Estimates for ideal, clean interfaces

## Pcca BiGaO3(100) on Pbcm TlF(100)
ML-r²SCAN+rVV10 results
work of separation: 0.34 J/m2

## cubic CdS (100) covered by AlGaAs2 (100) [zincblende (110)]
ML-r²SCAN+rVV10 results
work of separation: 1.25 J/m2

## LaCu2 (10-11) covered by ThSe (100)
ML-r²SCAN+rVV10 results
work of separation: 1.33 J/m2

## Nb5N6 (0001) covered by LaRh2 (111)
ML-r²SCAN+rVV10 results
work of separation: 3.5 J/m2

## Im-3m Fe(111) on Cmc21 Y3GaO6(110)
ML-r²SCAN+rVV10 results
remark: this method failed a lab check: work of separation
work of separation: 1.38 J/m2

## PrMg (110) covered by Zr3Te (100)
ML-r²SCAN+rVV10 results
work of separation: 1.97 J/m2

## Im-3m Li(100) on Im-3m Na(110)
ML-r²SCAN+rVV10 results
work of separation: 0.65 J/m2

## Ama2 Sr2GeSe4(100) on F-43m LuNiSb(110)
ML-r²SCAN+rVV10 results
work of separation: 1.47 J/m2